| compound | space group | method | polaron binding energy E_pol (electron) [meV] |
|---|---|---|---|
| potassium bichromate | C2/c, No. 15 | ML-r²SCAN | 320 |
| BaSrCa₂S₄ | Imma, No. 74 | ML-r2SCAN+rVV10 and r2SCAN | 68 |
| cerium disulfide | Fm3̄m, No. 225 | ML-r²SCAN | 107 |
| BaH2 | Pnma | ML-r²SCAN | 184 |
| CaLi₆F₈ | R3̄, No. 148 | ML-r²SCAN | 295 |
| CaSi₂O₅ | C2/c, No. 15 | ML-r²SCAN | 177 |
| In7S10 | R32 | ML-r²SCAN | 33 |
| Zn₆ZrO₈ | Fm3̄m, No. 225 | ML-r²SCAN | 92 |
| Sr₂BaS₃ | P3̄m1, No. 164 | ML-r2SCAN+rVV10 and r2SCAN | 68 |
| Y4N2O3 | P2/c | ML-r²SCAN | 132 |
| magnesium iodate | P2₁, No. 4 | ML-r²SCAN | 187 |
| Ga2Te3 | R-3m | ML-r2SCAN+rVV10 and r2SCAN | 13 |
| alpha-strontium aluminate | - | ML-r²SCAN | 152 |
| LiDyS₂ | R3̄m, No. 166 | ML-r2SCAN+rVV10 and r2SCAN | 75 |
| Ba2Gd2Si4O13 | C2/c | ML-r²SCAN | 343 |
| MgPdNiO4 | Imma | ML-r²SCAN | 58 |
| Ca₂AcCuS₄ | Cmcm, No. 63 | ML-r2SCAN+rVV10 and r2SCAN | 58 |
| Zr₂Sn₂TeSeO₆ | Cm, No. 8 | ML-r2SCAN+rVV10 and r2SCAN | 69 |
| HgAs2 | P63/mmc | ML-r²SCAN | 0 |
| B₂SnCuN₄ | Pmn2₁, No. 31 | ML-r²SCAN | 55 |
| Rb₃AuSi₄ | Pmmn, No. 59 | ML-r²SCAN | 19 |
| La₄ScSbO₁₁ | C2/m, No. 12 | ML-r²SCAN | 225 |
| SrY4S7 | Pmn21 | ML-r²SCAN | 66 |
| MgBe₂Se₃ | Cc, No. 9 | ML-r2SCAN+rVV10 and r2SCAN | 33 |
| Sr2SnOF6 | Cc | ML-r²SCAN | 200 |
| CaAs₂ | I4₁22, No. 98 | ML-r²SCAN | 11 |
| potassium phosphide | P6₃/mmc, No. 194 | ML-r²SCAN | 23 |
| Cd3Te2Se | Cc | ML-r2SCAN+rVV10 and r2SCAN | 6 |
| LaTiSbO₆ | P312, No. 149 | ML-r²SCAN | 219 |
| AgAlO2 | I-42d | ML-r2SCAN+rVV10 and r2SCAN | 81 |
| Ca₄RhAsO₈ | P2₁/c, No. 14 | ML-r²SCAN | 202 |
| KTbCdTe₃ | Cmcm, No. 63 | ML-r2SCAN+rVV10 and r2SCAN | 32 |